Estimates, from a fitted model

Columns: ML-estimated elastic stiffness constant C44 [GPa]; ML-estimated atomic volume [Å³]; ML-estimated polycrystalline shear modulus [GPa]; ML-estimated modulus of elasticity [gigapascals]
Dy2Ba4TeO10 | 58 16.32 58 145
TlCs5O4 | 6.5 27.2 9.5 25.7
ErAl6 | 41.1 18.67 44.0 110
Ag0.33Na0.67Br (Fm-3m, no. 225) | 9.1 26.2 10.7 27.7
Rb5Au2Cl11 | 6.6 30.5 6.7 17.2
Pt5SrYb | 67 18.52 65 172
Ce0.75Pr0.25 | 20.3 33.9 13.9 35.1
Al0.752Fe0.188O | 113 9.76 104 268
Hf0.25V0.75 | 29.5 15.88 34.3 89
ReIn2 | 57 21.3 57 146
Ba0.82Fe0.18O | 31.5 19.14 31.7 83
rubidium silver bismuth chloride (Rb2AgBiCl6) | 7.9 30.5 8.8 23.1
Cu0.43Ga0.57 | 39.2 14.79 42.5 117
terbium diantimonide (TbSb2) | 24.9 26.9 32.1 84
Fe6ZrHf4O16 | 60 11.33 69 177
Pd9V7 | 90 14.27 63 177
Na0.99Ag0.01F | 26.3 12.54 29.3 71
Mo3C | 119 12.94 139 363
Yb4LaSi8 | 61 19.89 51 126
O2P | 16.5 13.53 18.0 43.7
Li3AlAsSb | 37.7 19.67 32.2 75
Tb0.8Gd0.2 (P6_3/mmc, no. 194) | 21.6 31.8 22.3 56
PIn2 (I41/amd) | 21.5 24.0 23.9 63
Ta0.97Re0.03 | 83 18.00 74 197
LaNO4 | 27.1 13.12 26.2 69
KGa2.835B2.835 (Pm-3m, no. 221) | 48.4 15.38 56 135
Hf0.16Zr0.84 | 35.9 23.1 39.4 105
Mn0.97Au0.03 | 102 12.70 72 181
Pb2Yb2O7 | 71 13.36 70 183
NGe2.8Si0.2 | 39.0 17.95 46.0 114
arsenic nitride (AsN) | 35.6 15.14 44.8 107
Fe2Li3F9 | 37.9 10.69 34.7 85